Predictions of a model fitted to DFT for real and hypothetical materials.

HgHfO₃ [No. 62], (011) surface, from the bulk band edges / ML-HSE06 / ionization energy 7.2 eV
GaSb/Nb₀.₆Si₀.₄O₂.₃ interface / ML-r²SCAN with hybrid band edges (remark: a learned potential made the glass; this method failed a lab check) / electron barrier 1.1 eV